About these data: all values are estimated by a machine-learned model of the named method and are neither calculated nor measured. Some random noise has been added.

Checked the ML-predicted r2SCAN segregation energy per dopant atom for a single Sn atom replacing Si placed at the ZrC-on-Si(110) interface (remark: an idealized interface) and got -0.5 eV.
The segregation energy (negative when the best interface site is more stable than a site inside the semiconductor) that ML-predicted r2SCAN assigns to amorphous TaYO4 on Si(001) with the Na_i defect at the interface (remark: an idealized interface; a learned potential made the glass) is -2.99 eV.
The ML-predicted r2SCAN functional places the minimum segregation energy (interface minus semiconductor interior, at the most favourable site) for one Sc atom in an interstitial position at the Ca5Ge3/Si(110) interface (remark: an idealized interface) at about -1.3 eV.
Density functional theory with ML-predicted r2SCAN puts the segregation energy per dopant atom for the Cr interstitial at the Zr5Ge3/Si(111) interface (remark: an idealized interface) at about -2.48 eV.
If you need the interfacial segregation energy for a single C interstitial at the VIr3/Ge(001) interface (remark: an idealized interface), ML-predicted r2SCAN gives -3.3 eV.
Q: What is the ML-predicted r2SCAN interfacial dopant segregation energy for RhSn2 on Si(001) with a single Hf interstitial at the interface (remark: an idealized interface)? A: -3.3 eV.
With ML-predicted r2SCAN, the solute segregation energy (energy with the dopant at its preferred interface site less that with it in the semiconductor) for Be on a host lattice site located at the Ge(111)/Gd5Si3 boundary (remark: an idealized interface) is about -0.80 eV.
For the Al-on-Ge substitution at the interface of Ge(111) with an overlayer of Pd2Si (remark: an idealized interface), we find the ML-predicted r2SCAN dopant segregation energy (best interface site relative to the semiconductor interior, negative if the interface is preferred) to be -1.39 eV.
At the ML-predicted r2SCAN level, the dopant segregation energy for an interstitial vanadium atom in the interfacial region of V3Ge (relaxed from COD 1538974)/Si(001) (remark: an idealized interface) is -2.4 eV.
